We used a machine-learned model to estimate what the named method would give for every value below; these are not calculations or measurements. Some random noise has been added.

When an interstitial Mo atom held at a cluster of four Zn substituted next to a vacancy in Ge (remark: all defects neutral) is treated with ML-predicted HSE06, the incremental interstitial binding energy is 2.3 eV.
ML-predicted HSE06 cluster binding energy (isolated neutral vacancy and dopants minus the neutral cluster) for the vacancy-centred P3V cluster in Si: 5.0 eV.
The ML-predicted HSE06 prediction for the neutral binding energy (referenced to the two isolated neutral defects, positive if pairing is favoured) of the Nb_i defect as a nearest neighbour of the Zr_i defect in Ge (Fd-3m) is about 1.58 eV.
The ML-predicted HSE06 number for the binding energy (cost of moving the two defects far apart, all species neutral) of a single S interstitial adjacent to substitutional Fe on the Ge site in Ge (Fd-3m) is 1.29 eV.
For the dopant-decorated vacancy PBe3V in germanium, we find the ML-predicted HSE06 cluster binding energy (isolated neutral vacancy and dopants minus the neutral cluster) to be about 3.1 eV.
In this work, the complex binding energy (sum of the two neutral formation energies minus that of the neutral pair) for a defect pair in Si with As on the Si sublattice next to Zn at a site normally held by Si at the ML-predicted HSE06 level is 1.68 eV.
The predicted pair binding energy for the first-neighbour pair formed by the Cr_i defect and Nb at a site normally held by Si in SiGe, ordered as zinc blende (the real alloy is random) (remark: all defects neutral), using ML-predicted HSE06, is 1.54 eV.
For SiGe, ordered as zinc blende (the real alloy is random) containing a vacant Si site and N occupying one Si site as nearest neighbours, we find the ML-predicted HSE06 defect-pair binding energy (all species neutral, positive for attraction) to be 1.0 eV.
For a vacant site bordered by four Se in substitutional positions in Si (Fd-3m) after capturing an interstitial N atom (remark: all defects neutral), the incremental interstitial binding energy expected from ML-predicted HSE06 is 0.08 eV.
The entry for a substitutional In atom adjacent to the Ru_i defect in silicon records the ML-predicted HSE06 defect binding energy (pair and separate parts all uncharged, positive means bound) as 1.25 eV.
Using ML-predicted HSE06, we find that the defect-pair binding energy (all species neutral, positive for attraction) for the O-on-Ge substitution next to a single In atom replacing Ge in SiGe (F-43m) is 1.24 eV.
For reference, the ML-predicted HSE06 pair dissociation energy (energy needed to split the neutral pair into isolated neutral defects) for interstitial C in the first coordination shell of Au occupying one Ge site in Ge (Fd-3m) is 1.16 eV.
In this work, the capture energy (drop in energy on adding one neutral interstitial to the neutral cluster) for the Ti_i defect bound to a vacancy decorated with one Bi on adjacent substitutional sites in Si at the ML-predicted HSE06 level is about 2.7 eV.
What does ML-predicted HSE06 give for the interstitial trapping energy of the vacancy-dopant cluster As4V in Si (Fd-3m) with interstitial Nb attached (remark: all defects neutral)? about 1.1 eV.
Modelling a complex of interstitial Fe and Nb on a host lattice site at nearest-neighbour separation in Si with ML-predicted HSE06, one finds that the binding energy (separated minus paired, all defects neutral) is about 2.05 eV.
Using ML-predicted HSE06, we find that the attachment energy (one extra neutral interstitial joining a neutral cluster, positive if bound) for interstitial Fe added to the dopant-decorated vacancy In2V in Ge (Fd-3m) is 1.7 eV.
For the capture energy (drop in energy on adding one neutral interstitial to the neutral cluster) for a cluster of four Sb substituted next to a vacancy in Si (Fd-3m) with the Mn_i defect attached, the ML-predicted HSE06 value is about 1.65 eV.
